Machine-learning estimates for possibly hypothetical materials (not simulated directly):

| crystal | method | remark | result |
|---|---|---|---|
| In0.5Al0.5As0.875P0.125/In0.1875Ga0.8125As0.3125P0.6875 on GaAs(001) | ML-HSE06 + spin-orbit coupling | this method failed a lab check | conduction band step from In₀.₅Al₀.₅As₀.₈₇₅P₀.₁₂₅ to In₀.₁₈₇₅Ga₀.₈₁₂₅As₀.₃₁₂₅P₀.₆₈₇₅ 0.03 eV |
| InAs0.5625P0.4375/In0.1875Al0.8125As0.5Sb0.5 on InP(001) | ML-HSE06 + spin-orbit coupling | this method failed a lab check | conduction band step from InAs₀.₅₆₂₅P₀.₄₃₇₅ to In₀.₁₈₇₅Al₀.₈₁₂₅As₀.₅Sb₀.₅ 0.94 eV |
| Zn₀.₅Hg₀.₅Te/Zn₀.₀₆₂₅Cd₀.₅₆₂₅Mg₀.₃₇₅Te heterostructure on a (001) Cd₀.₃₇₅Mg₀.₆₂₅Te substrate | ML-HSE06 + spin-orbit coupling | this method failed a lab check | conduction band step from Hg₀.₅Zn₀.₅Te to Zn₀.₀₆₂₅Cd₀.₅₆₂₅Mg₀.₃₇₅Te 0.78 eV |
| Ga₀.₅In₀.₅P/In₀.₅₆₂₅Al₀.₂₅Ga₀.₁₈₇₅As₀.₁₈₇₅P₀.₈₁₂₅ heterostructure on a (001) GaP₀.₈₁₂₅Sb₀.₁₈₇₅ substrate | ML-HSE06 + spin-orbit coupling | this method failed a lab check | conduction band step from In₀.₅Ga₀.₅P to In₀.₅₆₂₅Al₀.₂₅Ga₀.₁₈₇₅As₀.₁₈₇₅P₀.₈₁₂₅ -0.02 eV |
| Al0.5625Ga0.4375As0.8125P0.1875/In0.125Ga0.875As on GaAs(110) | ML-HSE06 + spin-orbit coupling | this method failed a lab check | conduction band step from Al₀.₅₆₂₅Ga₀.₄₃₇₅As₀.₈₁₂₅P₀.₁₈₇₅ to In₀.₁₂₅Ga₀.₈₇₅As -0.38 eV |
| GaP/Al₀.₁₂₅Ga₀.₈₇₅As₀.₁₈₇₅Sb₀.₈₁₂₅ heterostructure on a (001) In₀.₆₂₅Al₀.₃₇₅As substrate | ML-HSE06 + spin-orbit coupling | this method failed a lab check | conduction band step from GaP to Al₀.₁₂₅Ga₀.₈₇₅As₀.₁₈₇₅Sb₀.₈₁₂₅ 0.51 eV |
| Al₀.₂₅Ga₀.₇₅As₀.₃₇₅P₀.₆₂₅/InP heterostructure on a (001) In₀.₂₃₂₅Ga₀.₇₆₇₅As substrate | ML-HSE06 + spin-orbit coupling | this method failed a lab check | conduction band step from Al₀.₂₅Ga₀.₇₅As₀.₃₇₅P₀.₆₂₅ to InP -0.27 eV |
| GaP₀.₁₂₅As₀.₈₇₅/In₀.₂₅Al₀.₇₅As₀.₅P₀.₅ heterostructure on a (001) Si₀.₂₅Ge₀.₇₅ substrate | ML-HSE06 + spin-orbit coupling | this method failed a lab check | conduction band step from GaAs₀.₈₇₅P₀.₁₂₅ to In₀.₂₅Al₀.₇₅As₀.₅P₀.₅ -0.03 eV |
| In0.375Al0.625As0.25P0.75/ZnSe0.875Te0.125 on GaAs(001) | ML-HSE06 + spin-orbit coupling | this method failed a lab check | conduction band step from In₀.₃₇₅Al₀.₆₂₅As₀.₂₅P₀.₇₅ to ZnSe₀.₈₇₅Te₀.₁₂₅ -0.07 eV |
| Hg₀.₃₇₅Zn₀.₀₆₂₅Cd₀.₅₆₂₅Se/In₀.₂₅Al₀.₁₂₅Ga₀.₆₂₅As₀.₁₂₅Sb₀.₈₇₅ heterostructure on a (001) GaSb substrate | ML-HSE06 + spin-orbit coupling | this method failed a lab check | conduction band step from Hg₀.₃₇₅Zn₀.₀₆₂₅Cd₀.₅₆₂₅Se to In₀.₂₅Al₀.₁₂₅Ga₀.₆₂₅As₀.₁₂₅Sb₀.₈₇₅ 0.86 eV |
| Al₀.₂₅Ga₀.₇₅As₀.₃₁₂₅P₀.₆₈₇₅/Al₀.₅Ga₀.₅As₀.₅₆₂₅P₀.₄₃₇₅ heterostructure on a (001) Ge substrate | ML-HSE06 + spin-orbit coupling | this method failed a lab check | conduction band step from Al₀.₂₅Ga₀.₇₅As₀.₃₁₂₅P₀.₆₈₇₅ to Al₀.₅Ga₀.₅As₀.₅₆₂₅P₀.₄₃₇₅ 0.04 eV |
| MgTe₀.₆₂₅S₀.₃₇₅/GaSb heterostructure on a (001) In₀.₃₁₂₅Ga₀.₆₈₇₅Sb substrate | ML-HSE06 + spin-orbit coupling | this method failed a lab check | conduction band step from MgS₀.₃₇₅Te₀.₆₂₅ to GaSb -0.72 eV |
| Ge/In₀.₅₆₂₅Al₀.₄₃₇₅As₀.₃₇₅P₀.₆₂₅ heterostructure on a (110) Si₀.₂₅Ge₀.₇₅ substrate | ML-HSE06 + spin-orbit coupling | this method failed a lab check | conduction band step from Ge to In₀.₅₆₂₅Al₀.₄₃₇₅As₀.₃₇₅P₀.₆₂₅ 0.04 eV |
| In₀.₅Al₀.₅As₀.₅₆₂₅P₀.₄₃₇₅/Ga₀.₇₅In₀.₂₅As heterostructure on a (001) GaAs substrate | ML-HSE06 + spin-orbit coupling | this method failed a lab check | conduction band step from In₀.₅Al₀.₅As₀.₅₆₂₅P₀.₄₃₇₅ to In₀.₂₅Ga₀.₇₅As -0.48 eV |
| Ga₀.₈₇₅In₀.₁₂₅Sb/MgTe₀.₃₁₂₅Se₀.₆₈₇₅ heterostructure on a (110) GaSb substrate | ML-HSE06 + spin-orbit coupling | this method failed a lab check | conduction band step from In₀.₁₂₅Ga₀.₈₇₅Sb to MgSe₀.₆₈₇₅Te₀.₃₁₂₅ 0.40 eV |
| CdTe/Al₀.₆₈₇₅In₀.₃₁₂₅Sb heterostructure on a (001) MgTe substrate | ML-HSE06 + spin-orbit coupling | this method failed a lab check | conduction band step from CdTe to In₀.₃₁₂₅Al₀.₆₈₇₅Sb 0.40 eV |
| Zn₀.₅Cd₀.₅S₀.₁₈₇₅Se₀.₅₆₂₅Te₀.₂₅/Ga₀.₄₃₇₅In₀.₅₆₂₅As heterostructure on a (001) InP substrate | ML-HSE06 + spin-orbit coupling | this method failed a lab check | conduction band step from Zn₀.₅Cd₀.₅S₀.₁₈₇₅Se₀.₅₆₂₅Te₀.₂₅ to In₀.₅₆₂₅Ga₀.₄₃₇₅As -0.36 eV |
| GaSb₀.₈₇₅As₀.₁₂₅/GaSb heterostructure on a (001) AlAs₀.₁₂₅Sb₀.₈₇₅ substrate | ML-HSE06 + spin-orbit coupling | this method failed a lab check | conduction band step from GaAs₀.₁₂₅Sb₀.₈₇₅ to GaSb 0.18 eV |
| Ga₀.₁₂₅In₀.₈₇₅As/CdS heterostructure on a (001) In₀.₅₅₅Ga₀.₄₄₅As substrate | ML-HSE06 + spin-orbit coupling | this method failed a lab check | conduction band step from In₀.₈₇₅Ga₀.₁₂₅As to CdS 0.26 eV |
| Al₀.₆₂₅In₀.₃₇₅P/Zn₀.₃₁₂₅Mg₀.₆₈₇₅S₀.₈₇₅Se₀.₁₂₅ heterostructure on a (001) Zn₀.₅₆₂₅Mg₀.₄₃₇₅S substrate | ML-HSE06 + spin-orbit coupling | this method failed a lab check | conduction band step from In₀.₃₇₅Al₀.₆₂₅P to Zn₀.₃₁₂₅Mg₀.₆₈₇₅S₀.₈₇₅Se₀.₁₂₅ 0.32 eV |
| GaSb/GaAs0.8125Sb0.1875 on Ge(110) | ML-HSE06 + spin-orbit coupling | this method failed a lab check | conduction band step from GaSb to GaAs₀.₈₁₂₅Sb₀.₁₈₇₅ 0.09 eV |
| InP₀.₆₂₅As₀.₃₇₅/In₀.₀₆₂₅Al₀.₃₁₂₅Ga₀.₆₂₅As₀.₁₂₅Sb₀.₈₇₅ heterostructure on a (001) InP substrate | ML-HSE06 + spin-orbit coupling | this method failed a lab check | conduction band step from InAs₀.₃₇₅P₀.₆₂₅ to In₀.₀₆₂₅Al₀.₃₁₂₅Ga₀.₆₂₅As₀.₁₂₅Sb₀.₈₇₅ 0.81 eV |
| GaP₀.₀₆₂₅As₀.₉₃₇₅/In₀.₃₁₂₅Al₀.₆₈₇₅As₀.₉₃₇₅P₀.₀₆₂₅ heterostructure on a (001) In₀.₆₅Ga₀.₃₅As substrate | ML-HSE06 + spin-orbit coupling | this method failed a lab check | conduction band step from GaAs₀.₉₃₇₅P₀.₀₆₂₅ to In₀.₃₁₂₅Al₀.₆₈₇₅As₀.₉₃₇₅P₀.₀₆₂₅ 0.58 eV |
| Sn₀.₄₀₆₂₅Si₀.₅₉₃₇₅/Ge₀.₃₁₂₅Si₀.₆₈₇₅ heterostructure on a (001) Si₀.₇₅Ge₀.₂₅ substrate | ML-HSE06 + spin-orbit coupling | this method failed a lab check | conduction band step from Si₀.₅₉₃₇₅Sn₀.₄₀₆₂₅ to Si₀.₆₈₇₅Ge₀.₃₁₂₅ 0.06 eV |